Estimates, from a fitted model

For each compound: ML-estimated band gap [eV]; ML-estimated heat of formation [eV/atom]; ML-estimated Young's modulus [GPa]; ML-estimated heat conductivity [W m⁻¹ K⁻¹]
Zn0.01In0.99Te0.01As0.99 0.50 -0.28 69 13
SrSbNO2 (Pnma, No. 62) 2.55 -1.69 90 2.3
Ta3NaSe2O12 4.11 -2.27 100 1.9
Cd0.25Co0.75I2 2.93 -0.40 22 1.0
SbNaOS 2.14 -1.20 39 1.7
Zn4Li2BaSb4 0.36 -0.50 62 1.5
Ca1.95Pb0.05Os2O7 0.20 -2.00 200 3.9
Na0.05K0.95AsSe2 (Cc, No. 9) 1.84 -0.67 21 0.8
KScZnSe3 2.01 -1.50 49 1.4
ScCu0.7Ag0.3S2 1.83 -1.46 90 1.5
Nd2CdSe4 1.81 -1.71 54 1.5
K2ReCl1.2Br4.8 1.95 -1.26 19 0.64
NbO2I 1.71 -2.16 75 2.9
CuYb3SbS7 1.35 -1.46 74 1.0
LiBi3Br2O4 2.96 -1.42 59 0.9
CuYb2O4 2.43 -2.85 160 5.0
GeGa2S 1.54 -0.43 90 4.0
Bi2Te2.96Se0.04 0.18 -0.16 47 1.4
Ga2ZnGeSe6 2.30 -0.68 58 1.6
Rb4(ZrS5)3 2.46 -1.30 37 1.4
ZnTe0.96Se0.04 2.22 -0.61 61 8
RhTmS3 (Pnma, No. 62) 1.06 -1.39 120 3.1
FeSb2Se4Br 0.89 -0.36 31 1.0
MnSc0.4Sb1.6Se4 0.79 -0.63 44 0.8
CdDyS2Cl 2.78 -1.74 59 1.4
Bi3FeS3I5 1.09 -0.40 29 0.57
Bi2PdRb4Cl12 1.77 -1.52 21 0.43
CsSm0.94Bi0.06GeSe4 2.05 -1.29 30 0.62
Cu3NbS3.82Se0.18 2.54 -0.71 63 3.5
KBi0.95Lu0.05S2 1.28 -0.87 56 0.8
V2Nb2BaO11 2.09 -2.80 90 2.2
BiGeSbO6 3.59 -1.68 170 4.6